Surrogate-model predictions

compound & system & functional & pair binding energy at total charge +1 [eV] \\
\hline
silicon & Se on Si's site next to interstitial Li & ML-HSE06 & 0.49 \\